Surrogate-model predictions

monoclinic HfO2, complex of Ba in place of one Hf atom and a Mn atom at an interstitial site by ML-estimated HSE06 (remark: shallow levels aren't counted) => +1/0 ionization level above the VBM 2.55 eV
4H-SiC, interstitial Li next to interstitial O by estimated HSE06 => binding energy evaluated at the conduction band's bottom 1.69 eV
monoclinic ZrO2 in P21/c, substitutional In on the Zr site in the first coordination shell of Y at a site normally held by Zr by estimated HSE06 => binding energy of the pair in charge state 0 1.16 eV